# Estimates from a network trained on simulations for known or invented materials (not simulated directly)

Formula, Space group, Method, Reflectivity for light of wavelength 633 nm [%]
ZrTi3Nb, C2/m, ML-r2SCAN, 59
Si2Ge4Sb3Au18, #164, ML-r2SCAN, 71
Ag8Ga3, #12, ML-r2SCAN, 78
Rh2GaSi, #123, ML-r2SCAN, 48
MgRh6Au5, #71, ML-r2SCAN, 68
Ca5As2NSe, #123, ML-r²SCAN+rVV10, 12
BaAg2Zn3, #191, ML-r2SCAN, 71
Pt2AuSe3, #164, ML-r2SCAN, 52
ordered Ba5AlSi7.5Sn1.5Pd10, #12, ML-r2SCAN, 54
SrCa2Zn, P4mm, ML-r2SCAN, 75
Li2PtIn, F-43m, ML-r2SCAN, 81
BaLa3Ga2B2Pd12, #42, ML-r2SCAN, 51
Sn4PdAg3, P4/mmm, ML-r2SCAN, 77
ZrSc2Pd4Zn, R-3m, ML-r2SCAN, 48
Ru12AlAs3, #123, ML-r2SCAN, 65
La5Al2Zr, #140, ML-r2SCAN, 64
Ba4Rh, Cmce, ML-r2SCAN, 48
V2Ir9Pd, #123, ML-r2SCAN, 72
CrPt2Cu, #123, ML-r2SCAN, 61
PtFe4Sb, #12, ML-r2SCAN, 57
WPt4Cu, #12, ML-r2SCAN, 64
PdPtZn2, R3m, ML-r2SCAN, 62
Y2SnS, #161, ML-r2SCAN, 47
Mg5AgAu6, #71, ML-r2SCAN, 84
Hf7Zr2W7, P4mm, ML-r2SCAN, 52
TePd5, #116, ML-r2SCAN, 61
Zr6RhNi, #148, ML-r2SCAN, 65
Sc5Mg2Rh2Pt, #156, ML-r2SCAN, 53
Ca4HoZnAg3Sn, #123, ML-r2SCAN, 58
Ca4La5Ga9Ag, P3m1, ML-r2SCAN, 59
KPd2Rh2O8, #63, ML-r²SCAN+U, 24
Y4IrSe2S, I-4m2, ML-r2SCAN, 23